# Approximate values from a learned model for known or invented materials

a LaYO3(110)/BeO(10-10) stack was studied in ML-r2SCAN+rVV10 with HSE06 band edges, where its ΔEv (LaYO3 relative to BeO) equals 1.2 eV. the tetragonal Ni-Ga compound Ni3Ga (110) surface (I4/mcm, #140) was studied in ML-r2SCAN, where its electron work function equals 4.4 eV. Within ML-r2SCAN+rVV10 with HSE06 band edges, the Sb(01-12)/1L Bi2Se3 junction (remark: this method failed a lab check) is found to have an n-type SBH of -0.7 eV. Within ML-HSE06, glassy Si-Mg-O-N (cation ratio Si:Mg = 53:47, N/(N+O) = 0.23) (remark: a learned potential made the glass) is found to have a predicted energy gap including band tails of 4.3 eV. CuAu(101) on CaO(001) (rock salt structure) was studied in ML-r2SCAN+rVV10 with HSE06 band edges, where its n-type SBH equals 3.2 eV. Al2WN4 (I-42d) was studied in ML-HSE06, where its predicted energy gap equals 3.2 eV. Within ML-HSE06, glassy Ge–As–Se–S (28 at.% Ge, 4 at.% As, 29 at.% Se and 39 at.% S) (remark: a learned potential made the glass) is found to have a predicted bandgap without tail states of 2.7 eV. A fluorine-for-oxygen substitution in β-BeO (in the growth that favours it most) was studied in ML-r2SCAN with HSE06 band edges (remark: further charges may be stable), where its formation energy ΔEf with the Fermi level at the center of the bandgap equals 0.6 eV. Within ML-r2SCAN, amorphous Si60Al23La17 oxide (remark: a learned potential made the glass) is found to have a predicted energy gap including band tails of 4.4 eV. Within ML-r2SCAN, tetragonal Mo49Si23 (molybdenum silicide) (P422, #89) is found to have a predicted energy gap of 0.0 eV. Within ML-r2SCAN, a neutral missing antimony atom in monoclinic WTi8C6Sb2 (Cm, #8) (Sb-rich) is found to have an E_f of 1.0 eV. the VTe2/1L GaSe junction was studied in ML-r2SCAN+rVV10 with HSE06 band edges (remark: this method failed a lab check), where its n-type SBH equals 1.4 eV. a crystalline SrZrN2 gate electrode on a-ZrO2 was studied in ML-r2SCAN (remark: a learned potential made the glass; this method failed a lab check), where its eWF equals 3.7 eV. triclinic NaYCl4 (sodium yttrium chloride) (P-1, #2) was studied in ML-r2SCAN+rVV10 and HSE06, where its εs equals 7. W3Lu on amorphous HfO2 was studied in ML-r2SCAN (remark: a learned potential made the glass; this method failed a lab check), where its eWF equals 3.4 eV. the LaS(100)/InSb(100) interface was studied in ML-r2SCAN+rVV10 (remark: this method failed a lab check), where its interfacial work of separation equals 1.1 J m-2. Within ML-HSE06, monoclinic Gd2GeSe5 (P21/c, #14) is found to have a high-frequency dielectric constant ε∞ of 8. Within ML-r2SCAN+rVV10, monoclinic ZrCl4·5H2O (C2/c, #15) is found to have a hole effective mass of 8 m_e. hexagonal K2CaSi2O8C (P6322, #182) was studied in ML-HSE06, where its predicted energy gap equals 6.1 eV. triclinic CrTi2Sr3P6O24 (P-1, #2) was studied in ML-r2SCAN, where its mean κ_lat at room temperature with no phonon–isotope scattering (r2SCAN phonon BTE) equals 1.7 W m⁻¹ K⁻¹. Within ML-r2SCAN, crystalline Zr3NbN4 on amorphous ZrO2 (remark: a learned potential made the glass) is found to have an unrelaxed work of adhesion of 2.5 J m-2. monolayer WS2 on Bi(01-12) was studied in ML-r2SCAN+rVV10, where its rigid work of separation equals 0.3 J m-2. trigonal Li-Ta-Zr compound Li3Ta6Zr11 (P-3m1, #164) was studied in ML-r2SCAN, where its B0 equals 94 GPa. Within ML-r2SCAN+rVV10, amorphous B25Sn9Se38Te28 (remark: a learned potential made the glass) is found to have a formation energy E_f of -0.2 eV atom⁻¹. Sr3Cu2Zn4 (C2/m) was studied in ML-r2SCAN, where its Drude plasma energy ħΩ_p equals 4.5 eV. Within ML-r2SCAN, Hf7Ti8ZnLa16 (P-1) is found to have a formation enthalpy of 0.1 eV atom⁻¹. A cadmium interstitial in orthorhombic LiCdAlP2 (lithium cadmium aluminum phosphide) (I212121, #24) was studied in ML-r2SCAN+rVV10 with HSE06 band edges (remark: further charges may be stable), where its trap level Et − Ev (+/0) equals 1.7 eV. Within ML-r2SCAN, orthorhombic Sr-Ru-Au-Hg compound SrRu4Au7Hg (Imm2, #44) is found to have a predicted energy gap of 0.0 eV. Within ML-r2SCAN, crystalline ScAlN2 on amorphous ZrO2 with 2 O/nm² between them (remark: a learned potential made the glass) is found to have an unrelaxed work of adhesion of 4.3 J m-2. the Cr(110)/1L PtSe2 junction was studied in ML-r2SCAN+rVV10, where its rigid work of separation equals 2.2 J m-2. glassy Ge–Sb–Se (29 at.% Ge, 13 at.% Sb and 58 at.% Se) was studied in ML-r2SCAN+rVV10 (remark: a learned potential made the glass), where its ρ equals 4.7 g/cm^3. Within ML-r2SCAN, the (101) facet of tetragonal Ti2FePtSb2 (titanium iron platinum antimonide) (I-42d, #122) is found to have a surface formation energy of 1.7 J m-2.